Estimates for ideal, clean interfaces

hexagonal ZrB2 (10-11)/hexagonal Zr (10-11) by ML-r²SCAN+rVV10 -> work of interfacial separation 4.03 J/m^2